{"formula": "Zn₀.₆₈₇₅Cd₀.₃₁₂₅Se/Zn₀.₉₃₇₅Mg₀.₀₆₂₅Se, strained to Zn₀.₇₅Cd₀.₂₅Se (001)", "xc": "ML-HSE06 + spin-orbit coupling", "remark": "this method failed a lab check", "CBM of Zn₀.₉₃₇₅Mg₀.₀₆₂₅Se relative to Zn₀.₆₈₇₅Cd₀.₃₁₂₅Se [eV]": 0.3}
{"formula": "triclinic Hg₂P₂O₇·2H₂O (011) surface", "sg": "P1̄", "xc": "ML-DFT-r2SCAN", "specific surface energy [J m⁻²]": 0.3}